Surrogate-model predictions for possibly hypothetical materials.

Ba4Zn4C (I4/mmm)
functional: ML-DFT (r2SCAN)
Debye temperature: 166 K

GaNi4Rh (P-6m2)
functional: ML-DFT (r2SCAN)
hydrostatic bulk modulus: 203 GPa